Estimated by a model fitted to DFT

PbBr2(001) deposited on InSbS3(001) | ML-predicted r2SCAN+rVV10 | work of separation 0.23 J/m²
V3Sb(100) deposited on Hf(0001) | ML-predicted r2SCAN+rVV10 | work of separation 3.73 J/m²
Nb3Ge(110) deposited on ZnSe(110) | ML-predicted r2SCAN+rVV10 (remark: this method failed a lab check: work of separation) | work of separation 2.13 J/m²
Pd(111) deposited on Sr3GeO(001) | ML-predicted r2SCAN+rVV10 (remark: this method failed a lab check: work of separation) | work of separation 2 J/m²
Re(0001) deposited on Hf2S(0001) | ML-predicted r2SCAN+rVV10 | work of separation 4.91 J/m²
Ti6O(0001) deposited on LaMg2(100) | ML-predicted r2SCAN+rVV10 | work of separation 2.6 J/m²
P63/mcm Hf5Ge3(10-10) on Fd-3m SrPd2(110) | ML-predicted r2SCAN+rVV10 | work of separation 3.72 J/m²
Ta2GaC(0001) deposited on ZrMo2(110) | ML-predicted r2SCAN+rVV10 | work of separation 4.65 J/m²
monoclinic HfZrO4(001) [ferroelectric hafnia (100)] deposited on Fe2O3(10-11) | ML-predicted r2SCAN+rVV10 | work of separation 1.89 J/m²
Pa-3 PdSb2(111) on R-3m La2GeI2(0001) | ML-predicted r2SCAN+rVV10 (remark: this method failed a lab check: work of separation) | work of separation 0.59 J/m²
ZrGe2(010) deposited on HfIr3(100) | ML-predicted r2SCAN+rVV10 | work of separation 6.02 J/m²
SrCO3(101) deposited on 4H SiC(11-20) | ML-predicted r2SCAN+rVV10 | work of separation 1.14 J/m²
Ag2BaS2(10-11) deposited on SmSI(0001) | ML-predicted r2SCAN+rVV10 | work of separation 0.32 J/m²
F-43m BP(110) on P-3m1 Mg3Sb2(0001) | ML-predicted r2SCAN+rVV10 | work of separation 0.86 J/m²
Cu2S(100) deposited on ZnSnP2(110) | ML-predicted r2SCAN+rVV10 | work of separation 0.91 J/m²
LiC(112) deposited on BiOBr(001) | ML-predicted r2SCAN+rVV10 | work of separation 0.35 J/m²
Co2FeAl(111) deposited on TiRu(110) | ML-predicted r2SCAN+rVV10 | work of separation 4.33 J/m²
ZrSiS(001) deposited on Sb2S3(100) | ML-predicted r2SCAN+rVV10 (remark: this method failed a lab check: work of separation) | work of separation 0.3 J/m²
ZrN(100) deposited on Mg2Si(111) | ML-predicted r2SCAN+rVV10 (remark: this method failed a lab check: work of separation) | work of separation 1.11 J/m²
NiB(110) deposited on ScTe(10-10) | ML-predicted r2SCAN+rVV10 | work of separation 1.67 J/m²
IrGe(001) deposited on Au(110) | ML-predicted r2SCAN+rVV10 | work of separation 2.28 J/m²
ScAl3(100) deposited on In(110) | ML-predicted r2SCAN+rVV10 | work of separation 1.71 J/m²
CrB4(001) deposited on Li3Sb(111) | ML-predicted r2SCAN+rVV10 (remark: this method failed a lab check: work of separation) | work of separation 1.65 J/m²
Pb(111) on Ti2N(111) (anti-rutile structure) | ML-predicted r2SCAN+rVV10 (remark: this method has passed no lab check, and failed one on pairs that react) | work of separation 1.63 J/m²